Estimates for ideal, clean interfaces

Task: estimate the estimated r2SCAN+rVV10 result for a CaAg(001) (Cmcm)/K3As(0001) (P6_3/mmc) junction (remark: this method failed a lab check: work of separation).
Answer: work of separation (WoS) 0.61 J/m2

Q: What does estimated r2SCAN+rVV10 give for P-3m1 MgBe2N2(10-11) on C2/m ZnV2O6(001)?
A: The work of separation (WoS) is 1.24 J/m2.

Q: What does estimated r2SCAN+rVV10 give for Im-3m W(110) on Pnma GdAlO3(100) (remark: this method failed a lab check: work of separation)?
A: The work of separation (WoS) is 2.17 J/m2.

Q: What does estimated r2SCAN+rVV10 give for a LaMg(100) (Pm-3m)/YMg(110) (Pm-3m) junction?
A: The work of separation (WoS) is 1.52 J/m2.

Q: What does estimated r2SCAN+rVV10 give for a Ru(10-10) (P6_3/mmc)/LiCoO2(10-14) (R-3m) junction (remark: this method failed a lab check: work of separation)?
A: The work of separation (WoS) is 2.71 J/m2.

Task: estimate the estimated r2SCAN+rVV10 result for a Tm(10-11) (P6_3/mmc)/TiS3(001) (P2_1/m) junction (remark: this method failed a lab check: work of separation).
Answer: work of separation (WoS) 3.86 J/m2

Task: estimate the estimated r2SCAN+rVV10 result for a Cr(110) coating on molybdenum disilicide-type MoSi2(110) (remark: this method has passed no lab check, and failed one on pairs that react).
Answer: interfacial cleavage energy 4.49 J/m2

Task: estimate the estimated r2SCAN+rVV10 result for a Na(111) (Im-3m)/WSe2(0001) (P6_3/mmc) junction (remark: this method failed a lab check: work of separation).
Answer: work of separation (WoS) 0.57 J/m2

Q: What does estimated r2SCAN+rVV10 give for a NbGe2(10-11) (P6_222)/AlN(11-20) (P6_3mc) junction (remark: this method failed a lab check: work of separation)?
A: The work of separation (WoS) is 1.87 J/m2.

Task: estimate the estimated r2SCAN+rVV10 result for a C(0001) (P6_3/mmc)/Nb5Se4(110) (I4/m) junction.
Answer: work of separation (WoS) 0.34 J/m2

Q: What does estimated r2SCAN+rVV10 give for a Zn(0001) coating on β-YF3-type YF3(001) (remark: this method failed a lab check: a work of adhesion's change between two substrates)?
A: The interfacial cleavage energy is 0.42 J/m2.

Task: estimate the estimated r2SCAN+rVV10 result for I4/mcm W5Si3(110) on P4/mmm NbIr(101).
Answer: work of separation (WoS) 4.68 J/m2

Q: What does estimated r2SCAN+rVV10 give for a Ni3Sn4(20-1) (C2/m)/GaAs(111)A (F-43m) junction (remark: this method failed a lab check: work of separation)?
A: The work of separation (WoS) is 1.39 J/m2.

Task: estimate the estimated r2SCAN+rVV10 result for a PaN(100) (Fm-3m)/PdCoO2(01-15) (R-3m) junction.
Answer: work of separation (WoS) 4.1 J/m2

Q: What does estimated r2SCAN+rVV10 give for a Zr(0001) coating on SiC(110) (zinc blende type) (remark: this method failed its lab check)?
A: The interfacial cleavage energy is 4 J/m2.

Q: What does estimated r2SCAN+rVV10 give for Pm-3m SrTl(110) on P63/mcm Sc5Ge3(10-10)?
A: The work of separation (WoS) is 1.82 J/m2.

Task: estimate the estimated r2SCAN+rVV10 result for a NbB2(0001) (P6/mmm)/BaCO3(100) (Pnma) junction (remark: this method failed a lab check: work of separation).
Answer: work of separation (WoS) 1.34 J/m2

Task: estimate the estimated r2SCAN+rVV10 result for a PdAs2(100) (Pa-3)/InAs(100) (F-43m) junction (remark: this method failed a lab check: work of separation).
Answer: work of separation (WoS) 1.36 J/m2

Task: estimate the estimated r2SCAN+rVV10 result for a TiSi(110) (Pnma)/SiO2(100) (I-42d) junction (remark: this method failed a lab check: work of separation).
Answer: work of separation (WoS) 2.53 J/m2

Task: estimate the estimated r2SCAN+rVV10 result for a LaZn5(10-10) (P6/mmm)/TaN(100) (Fm-3m) junction.
Answer: work of separation (WoS) 1.7 J/m2

Q: What does estimated r2SCAN+rVV10 give for a NiAl(110) coating on lithium niobate-type LiTaO3(10−10) (remark: this method failed a lab check: a work of adhesion's change between two substrates)?
A: The interfacial cleavage energy is 1.02 J/m2.

Q: What does estimated r2SCAN+rVV10 give for a CaO(100) (Fm-3m)/Ba2BiSbO6(11-20) (R-3) junction?
A: The work of separation (WoS) is 0.82 J/m2.

Q: What does estimated r2SCAN+rVV10 give for Fd-3m Ge(100) on P63/mmc MoS2(0001)?
A: The work of separation (WoS) is 0.45 J/m2.

Q: What does estimated r2SCAN+rVV10 give for a TiO2(110) (P4_2/mnm)/ZrSe3(001) (P2_1/m) junction?
A: The work of separation (WoS) is 0.22 J/m2.

Task: estimate the estimated r2SCAN+rVV10 result for a Nb(100) (Im-3m)/Pt2Ge(10-11) (P-62m) junction.
Answer: work of separation (WoS) 5.03 J/m2

Task: estimate the estimated r2SCAN+rVV10 result for a FePt(001) (P4/mmm)/NiSi2(110) (Fm-3m) junction.
Answer: work of separation (WoS) 4.02 J/m2

Q: What does estimated r2SCAN+rVV10 give for a ScAl3(110) (Pm-3m)/BaMoO3(100) (Pm-3m) junction?
A: The work of separation (WoS) is 2.5 J/m2.

Q: What does estimated r2SCAN+rVV10 give for a Cu2GeTe3(101) (Imm2)/K(111) (Im-3m) junction?
A: The work of separation (WoS) is 1.03 J/m2.

Task: estimate the estimated r2SCAN+rVV10 result for a Nb6C5(110) (C2/m)/PdSi(101) (Pnma) junction.
Answer: work of separation (WoS) 3 J/m2

Q: What does estimated r2SCAN+rVV10 give for a ThTe(110) (Pm-3m)/LaSF(101) (P4/nmm) junction (remark: this method failed a lab check: work of separation)?
A: The work of separation (WoS) is 1.24 J/m2.

Q: What does estimated r2SCAN+rVV10 give for a V3Sn(111) (Pm-3n)/Sc5Si3(0001) (P6_3/mcm) junction?
A: The work of separation (WoS) is 3.18 J/m2.

Q: What does estimated r2SCAN+rVV10 give for I4/mmm BaO2(001) on Fd-3m MgRh2O4(100)?
A: The work of separation (WoS) is 1.14 J/m2.